β-PbF2 (111) on cubic SnF3 (100) by ML-r²SCAN+rVV10 with HSE06 band edges → valence band lineup (film measured from the substrate) -0.4 eV
Mg14CoSi (space group P-6m2) by ML-r²SCAN → ω_p 4.1 eV
CSb2S6 (space group P4_2/m) by ML-HSE06 → optical permittivity ε_opt 6.8
NdTiSbO6 (space group P312) by ML-r²SCAN → bulk modulus B 154 GPa
interface of KTa0.5Nb0.5O3 with La0.5Y0.5ScO3, pseudomorphic on SrTiO3(001) by an ML model of a dielectric-dependent hybrid+SOC (remark: this method failed a lab check) → valence band lineup (first layer measured from the second layer) -0.1 eV
Ba8Nb15VO48 (space group R-3m) by ML-HSE06 → predicted energy gap 3.6 eV
ML BiOI/Ir (111) by ML-r²SCAN+rVV10 with HSE06 band edges (remark: this method failed a lab check) → Schottky barrier to the conduction band -0.3 eV
AgYW2O8 (space group P1) by ML-HSE06 → predicted energy gap 3.6 eV